Output of a DFT surrogate for materials that may not exist (not calculations).

## amorphous As16Se84
ML-HSE results
remark: a learned potential made the glass
predicted band gap excluding tail states: 2.16 eV

## rutile-type RuO2(110) on cubic ZnTe(110)
ML-r2SCAN+rVV10 results
remark: this method failed a lab check
work of interfacial separation: 0.81 J/m2

## CdSbAs [Pna2_1, #33], missing antimony atom
ML-HSE results
remark: further charges may be stable
(0/-) charge transition level above the VBM: 0.55 eV

## interface between HfRu and ZrO2, interfacial oxygen 4.5 nm⁻²
ML-r²SCAN results
remark: a learned potential made the glass
unrelaxed interfacial separation energy per unit area: 4.24 J/m2

## BaYInAuS4 [Cmcm, #63]
ML-r²SCAN results
average electron effective mass: 1.13 mₑ

## SrTi(PO4)2 [P-3, #147], at 300 K
ML-r2SCAN+U results
isotopically pure κ_ph: 1.86 W/(m K)

## Mg2Zn5Ni3Ag4 [Pmmm, #47]
ML-r²SCAN results
bare plasma frequency ω_pl: 5.79 eV

## ordered Mg0.4Cd0.6Se [I-4m2, #119], nitrogen replacing selenium, in the growth that favours it most
ML-r2SCAN+rVV10 with HSE06 band edges results
remark: further charges may be stable
E_form (E_F at midgap): 2.38 eV

## TbTiVN4 [Pnma]
ML-r²SCAN results
average electron effective mass: 1.05 mₑ

## NaBiSSe [F-43m, #216]
ML-r2SCAN+rVV10 results
isotope-pure κ_ph at room temperature, averaged over directions (BTE, r2SCAN): 1.49 W/(m K)

## amorphous Ge91Cr9 oxynitride with 25% N
ML-r2SCAN+rVV10 results
remark: a learned potential made the glass
density ρ: 4.17 g/cc

## amorphous Al0.62Y0.22Si0.16O1.58
ML-r²SCAN results
remark: a learned potential made the glass
formation energy per atom: -3.26 eV atom⁻¹

## Zr2IrS4(S2) [Pm, #6]
ML-r2SCAN+U results
predicted VBM–CBM gap: 0.00 eV

## SnHf2Ta4Bi2(001) surface [Amm2, #38]
ML-r²SCAN results
surface energy: 0.24 J/m2

## crystalline NiRu on amorphous ZrO2 with 2 O/nm² between them
ML-r²SCAN results
remark: a learned potential made the glass
unrelaxed interfacial separation energy per unit area: 2.02 J/m2

## Zr6P2N [P-62m, #189]
ML-r²SCAN results
shear modulus: 85 GPa